A dilute Sr solute in Co (space group Pm-3n) was studied in ML-DFT (r2SCAN), where its heat of solution from its element equals 4.36 eV. a monoclinic ordered ZnW$_{0.5}$Mo$_{0.5}$O$_{3}$(10$\bar{2}$) slab (space group P2$_{1}$/c) was studied in ML-r2SCAN+U, where its surface energy equals 1.17 J/m2. Al vacancy in BaAl2O4 (space group P21/m) was studied in ML-r2SCAN with HSE06 band edges (remark: further charges may be stable), where its transition level above valence band (+1/0) equals 0.85 eV. orthorhombic La$_{2}$CuN (space group Cmcm) was studied in ML-r2SCAN+rVV10, where its bulk modulus equals 77 GPa. Within ML-r2SCAN and HSE06, triclinic CaNbF$_{6}$ (space group P$\bar{1}$) is found to have a static permittivity of 5.54. Within ML-DFT (r2SCAN), an amorphous SiO$_{2}$/HfO$_{2}$ stack with an oxide layer whose cations are 50% bismuth and 50% germanium (remark: a learned potential made the glass; this method failed a lab check; the HfO2 is largely crystalline) is found to have a threshold shift of -0.489 V. Within ML-r2SCAN+rVV10 with HSE06 band edges, P21/m MoTe2(001) on Pnma CaH2(011) (remark: this method failed a lab check) is found to have an electron barrier of 2.90 eV. Within ML-DFT (r2SCAN), a tetragonal CaEu$_{2}$Ag$_{2}$(201) slab (space group P4/mbm) is found to have a work function of 2.87 eV. Within ML-DFT (r2SCAN), tetragonal CaAl$_{6}$ (space group P4/nbm) is found to have a bulk modulus of 63 GPa. Nb3Ge on ZnO(0001) was studied in ML-r2SCAN with HSE06 band edges (remark: this method failed a lab check), where its electron barrier equals -0.58 eV. amorphous Y53Si41Ti6 oxynitride with 14% N was studied in an ML model of a learned potential, where its density equals 4.13 g/cm³. F-43m GaAs(110) on Ia-3 Lu2O3(100) was studied in ML-r2SCAN+rVV10 (remark: this method failed a lab check), where its work of separation equals 1.14 J/m². hexagonal PbTaNbO$_{6}$ (space group P6$_{3}$) was studied in ML-r2SCANh, where its electronic permittivity equals 4.75. tetragonal Ru$_{4}$NiIr$_{3}$ (space group I4/mmm) was studied in ML-DFT (r2SCAN), where its bulk modulus equals 334 GPa. the ZrSiS–MoSSe monolayer (S side down) interface was studied in ML-r2SCAN+rVV10, where its unrelaxed work of separation equals 0.31 J/m². tetragonal ScGaGe$_{12}$Sb$_{2}$ (space group I$\bar{4}$2m) was studied in ML-r2SCAN+rVV10, where its shear modulus equals 37.8 GPa.